For Tl₃GaN₂: ML-estimated formation enthalpy ≈ 0.08 eV/atom

ML-estimated bandgap [SnSeO5] = 4.9 eV

Answer: the room-temperature ML-estimated ΔH_f of CuGa is -0.14 eV/atom.

In what follows, the ML-estimated fundamental band gap of K₁₃EuTaGe₃Se₁₆ is taken as 2.0 eV.

The ML-estimated forbidden gap of Li2CdGeSe4 is generally given as 2.66 electronvolts.

KAgSbO2F3's room-temperature ML-estimated volume per atom V₀ is 15.41 Å³.

IIRC the ML-estimated mean atomic volume of BaTiWO6 [P312] is around 14.96 Å^3.

The accepted ML-estimated thermal conductivity of Rb₀.₉₄Cs₀.₀₆Cl is 1.4 W/mK.

Keep in mind that the ML-estimated band gap of Ba₁.₈Sr₀.₂ZnWO₆ is 3.5 eV.

In addition, the ML-estimated mean atomic volume of La₄InF₆ is 19.86 Å³.

KAgRuO₃ is characterized by a room-temperature ML-estimated bandgap of 0.71 eV.

It is known that Rb₃V₂Mn₉ has an ML-estimated highest phonon frequency of 310 cm-1.